Rough figures, taken from calculations and perturbed at random

formula & space group & system & functional & remark & result \\
\hline
polar orthorhombic HfO$_{2}$ & Pca2$_{1}$, no. 29 & tantalum-for-hafnium substitution complexed with interstitial hydrogen & approximate HSE06 & - & E$_{bind}$ (Ta$_\text{Hf}$′ + H$_\text{i}$′ ⇌ (Ta$_\text{Hf}$–H$_\text{i}$)′′, isolated defects minus complex) 0.37 eV \\
diamond cubic Si & - & substitutional zinc complexed with interstitial lithium & approximate HSE06 & - & E$_{bind}$ (Zn$_\text{Si}$′ + Li$_\text{i}^{•}$ ⇌ (Zn$_\text{Si}$–Li$_\text{i}$)$^{×}$, isolated defects minus complex) 0.14 eV \\
HfZrO$_{4}$ & Pc, no. 7 & fluorine-for-oxygen substitution complexed with an oxygen vacancy, chemically ordered alloy & approximate HSE06 & - & E$_{bind}$ (F$_\text{O}^{•}$ + V$_\text{O}^{×}$ ⇌ (F$_\text{O}$–V$_\text{O}$)$^{•}$, isolated defects minus complex) 0.14 eV \\
β-Si$_{3}$N$_{4}$ & - & carbon-for-nitrogen substitution complexed with a titanium-for-silicon substitution & approximate HSE06 & - & E$_{bind}$ (C$_\text{N}$′ + Ti$_\text{Si}^{×}$ ⇌ (C$_\text{N}$–Ti$_\text{Si}$)′, isolated defects minus complex) -0.44 eV \\
α-quartz SiO2 & P3221 & C on O's site next to N on O's site & approximate HSE06 & C_O–N_O(-3) may not be converged & E$_{bind}$ (C$_\text{O}$′′ + N$_\text{O}$′ ⇌ (C$_\text{O}$–N$_\text{O}$)′′′, isolated defects minus complex) -1.71 eV \\
2H-AlN & - & zinc-for-aluminum substitution complexed with a nitrogen vacancy & approximate HSE06 & - & E$_{bind}$ (neutral defects, isolated defects minus complex) 4.92 eV \\
wurtzite GaN & P6$_{3}$mc, no. 186 & scandium-for-gallium substitution complexed with a native gallium interstitial & approximate HSE06 & Sc_Ga–Ga_i(+1) has rearranged away from the named sites & E$_{bind}$ (Sc$_\text{Ga}^{×}$ + Ga$_\text{i}^{•}$ ⇌ (Sc$_\text{Ga}$–Ga$_\text{i}$)$^{•}$, isolated defects minus complex) 0.64 eV \\